# Approximate values from a learned model for known or invented materials (not simulated directly)

When non-crystalline aluminum titanium oxide (Al<sub>0.75</sub>Ti<sub>0.25</sub>O<sub>1.625</sub>) is calculated with ML-r²SCAN+rVV10 (remark: a learned potential made the glass), the mean coordination of the cations is 4.90.